SrPt2Ge in R-3m; ML-r²SCAN; LSPR quality factor −ε′/ε″ (λ = 633 nm) 0.5
Nb4Rh2BiGa in R-3m; ML-r²SCAN; LSPR quality factor −ε′/ε″ (λ = 633 nm) 0.0
Bi3Zn8 in Immm; ML-r²SCAN; LSPR quality factor −ε′/ε″ (λ = 633 nm) 0.3
Cu2Rh3AgIn4 in P-4m2; ML-r²SCAN; LSPR quality factor −ε′/ε″ (λ = 633 nm) 0.4
ZnIn7 in Fm-3m; ML-r²SCAN; LSPR quality factor −ε′/ε″ (λ = 633 nm) 3.0
Sc5RuPd4 in P4/mmm; ML-r²SCAN; LSPR quality factor −ε′/ε″ (λ = 633 nm) 0.5
Pr2Cu5Si3 in Ibam; ML-r²SCAN; LSPR quality factor −ε′/ε″ (λ = 633 nm) 0.3
Zr4IrAl in I422; ML-r²SCAN; LSPR quality factor −ε′/ε″ (λ = 633 nm) 0.3
SnZnGa4 in C2/m; ML-r²SCAN; LSPR quality factor −ε′/ε″ (λ = 633 nm) 1.3
ZrLaIn in Pnma; ML-r²SCAN; LSPR quality factor −ε′/ε″ (λ = 633 nm) 0.1
Ca4CuPd5 in P4/mmm; ML-r²SCAN; LSPR quality factor −ε′/ε″ (λ = 633 nm) 0.8
LaYPd4Hf4 in P4/mmm; ML-r²SCAN; LSPR quality factor −ε′/ε″ (λ = 633 nm) 0.2
Y3PdNb2 in P4/mmm; ML-r²SCAN; LSPR quality factor −ε′/ε″ (λ = 633 nm) 0.3
Mg6GeIn in P4/mmm; ML-r²SCAN; LSPR quality factor −ε′/ε″ (λ = 633 nm) 0.6
SiNi3Se2S6 in C2/m; ML-r2SCAN+rVV10; LSPR quality factor −ε′/ε″ (λ = 633 nm) 0.0
YCCo4 in F-43m; ML-r²SCAN; LSPR quality factor −ε′/ε″ (λ = 633 nm) 0.1
SnAlRh2 in P4/mmm; ML-r²SCAN; LSPR quality factor −ε′/ε″ (λ = 633 nm) 0.1
Co2GaPb in Fm-3m; ML-r²SCAN; LSPR quality factor −ε′/ε″ (λ = 633 nm) 0.1
Ni8SiP2 in P2/m; ML-r²SCAN; LSPR quality factor −ε′/ε″ (λ = 633 nm) 0.2
ScMgGa4 in I4/mcm; ML-r²SCAN; LSPR quality factor −ε′/ε″ (λ = 633 nm) 0.2
V6ReAl in Pm-3; ML-r²SCAN; LSPR quality factor −ε′/ε″ (λ = 633 nm) 0.2
SrNi4Pd2 in I4/mcm; ML-r²SCAN; LSPR quality factor −ε′/ε″ (λ = 633 nm) 0.3
ScSn2Bi3 in R-3m; ML-r2SCAN+rVV10; LSPR quality factor −ε′/ε″ (λ = 633 nm) 0.6
Y3Mg3Zr5Sc3Zn4Co3 in P4mm; ML-r²SCAN; LSPR quality factor −ε′/ε″ (λ = 633 nm) 0.1